Machine-learning estimates, not calculations

1. P21/m NbSe3(10-1) on I41md TaAs(103): ML-predicted r²SCAN+rVV10 work of separation 0.51 J/m2
2. Fm-3m CeO2(110) on R-3m Bi2GeTe4(0001): ML-predicted r²SCAN+rVV10 work of separation 0.37 J/m2
3. cubic CdSe(110) with an YbHg(111) overlayer: ML-predicted r²SCAN+rVV10 (remark: this method failed a lab check: work of separation) work of separation 1.37 J/m2
4. NiS(11-20) with a TiSi2(010) [Fddd] overlayer: ML-predicted r²SCAN+rVV10 work of separation 2.34 J/m2